Estimates for ideal, clean interfaces

Task: estimate the ML-r2SCAN+rVV10 result for the cubic Cu3Au(111)/perovskite GdGaO3(110) interface (remark: this method failed a lab check: work of separation).
Answer: ideal work of separation 1.3 J/m²

Q: What does ML-r2SCAN+rVV10 give for Pm-3m VTc(110) on P21/c Ba2Bi2O5(011) (remark: this method failed a lab check: work of separation)?
A: The ideal work of separation is 1.8 J/m².

Q: What does ML-r2SCAN+rVV10 give for the fcc Rh(110)/hexagonal ZrNi3(10-11) interface?
A: The ideal work of separation is 5.3 J/m².

Task: estimate the ML-r2SCAN+rVV10 result for the orthorhombic KAuO2(010)/cubic CsCl(100) interface.
Answer: ideal work of separation 0.4 J/m²

Task: estimate the ML-r2SCAN+rVV10 result for the ZrSi2-type HfGe2(010)/orthorhombic SrCaSi(100) interface (remark: this method failed a lab check: work of separation).
Answer: ideal work of separation 1.3 J/m²

Task: estimate the ML-r2SCAN+rVV10 result for Im-3m Fe(100) on Pnnm Pd2B(101).
Answer: ideal work of separation 4 J/m²

Q: What does ML-r2SCAN+rVV10 give for the orthorhombic BaPd(010)/rhombohedral Th3N4(0001) interface (remark: this method failed a lab check: work of separation)?
A: The ideal work of separation is 0.7 J/m².

Q: What does ML-r2SCAN+rVV10 give for the NiAl(110)/Ti-ended Ti2GaC(0001) (211 MAX type) interface (remark: this method has passed no lab check, and failed one on pairs that react)?
A: The ideal work of separation is 4.2 J/m².

Q: What does ML-r2SCAN+rVV10 give for the cubic ThN(100)/tetragonal PbTiO3(100) interface (remark: this method failed a lab check: work of separation)?
A: The ideal work of separation is 2.3 J/m².

Task: estimate the ML-r2SCAN+rVV10 result for the hexagonal PdTe(10-10)/hexagonal CdS(11-20) interface (remark: this method failed a lab check: work of separation).
Answer: ideal work of separation 0.3 J/m²

Q: What does ML-r2SCAN+rVV10 give for the cubic HoTl(100)/tetragonal WSi2(110) interface?
A: The ideal work of separation is 3.2 J/m².

Q: What does ML-r2SCAN+rVV10 give for the C15 LuIr2(100)/rhombohedral LaCuO3(10-14) interface?
A: The ideal work of separation is 3.8 J/m².

Task: estimate the ML-r2SCAN+rVV10 result for Tl(0001) on Ta3N5(110) (pseudobrookite structure) (remark: this method failed its lab check).
Answer: ideal work of separation 0.8 J/m²

Q: What does ML-r2SCAN+rVV10 give for the cubic BaSnO3(110)/orthorhombic Sr2PdO3(001) interface?
A: The ideal work of separation is 0.9 J/m².

Q: What does ML-r2SCAN+rVV10 give for the bcc Li(110)/orthorhombic IrGe(001) interface?
A: The ideal work of separation is 2.6 J/m².

Task: estimate the ML-r2SCAN+rVV10 result for Pm-3m LaCd(110) on Pm-3m SmRh(110).
Answer: ideal work of separation 2.1 J/m²